Properties predicted by machine learning for known or invented materials

ML-DD-r2SCANH with spin-orbit coupling predicts that Ta4Co5As5 (I-4, No. 82) has a predicted bandgap energy of 1.5 eV.